ordered NiSn₀.₅Ge₀.₅As₂ in P4mm
functional: ML-r²SCAN
plasma energy ħω_p: 4.12 eV

SnZrScN in P3̄m1
functional: ML-r²SCAN
plasma energy ħω_p: 4.38 eV

Y18InCu6Ge2Ir in P1
functional: ML-r²SCAN
plasma energy ħω_p: 1.21 eV

SnNb₃Hf₃N₃ in P1
functional: ML-r²SCAN
plasma energy ħω_p: 3.08 eV

MnTi₆N in Amm2
functional: ML-r²SCAN
plasma energy ħω_p: 1.93 eV

Nb₂Ta₅Ti₅ in P1̄
functional: ML-r²SCAN
plasma energy ħω_p: 3.44 eV

Sr2NIr3Ge4 in P-4m2
functional: ML-r²SCAN
plasma energy ħω_p: 3.95 eV

Zn₇La₃Si₂ in P2/m
functional: ML-r²SCAN
plasma energy ħω_p: 3.29 eV

SrCaGa2Si2 in P63/mmc
functional: ML-r²SCAN
plasma energy ħω_p: 3.56 eV

Cr3V8Ag in P3m1
functional: ML-r²SCAN
plasma energy ħω_p: 2.31 eV

Sn₂Ga₃AgDy₃ in C2/m
functional: ML-r²SCAN
plasma energy ħω_p: 3.25 eV

GaFe₃Mg₂S₈ in C2/m
functional: ML-r²SCAN
plasma energy ħω_p: 0.73 eV

MgZr₆Hf in P4/mmm
functional: ML-r²SCAN
plasma energy ħω_p: 3.10 eV

SnPtY in Pnma
functional: ML-r²SCAN
plasma energy ħω_p: 3.97 eV

InMnCrTi₄Sb in Pmm2
functional: ML-r²SCAN
plasma energy ħω_p: 2.13 eV

Mn₃In₂Dy in C2/m
functional: ML-r²SCAN
Drude plasma frequency calculated with r2SCAN: 1.99 eV